crystal; space group; method; result
ZrRhIrPd; F-43m; ML-r2SCAN; reflectance (650 nm) 54.6 %
hexagonal TiFe4Rh4As3; P-6m2, #187; ML-r2SCAN; cohesive energy 4.83 eV/atom